Surrogate-model predictions

| crystal | theory | work of separation [J m⁻²] |
|---|---|---|
| TiAlN2 (001) [rock salt (100)] with a V3B4 (001) overlayer | ML-predicted r²SCAN+rVV10 | 6.5 |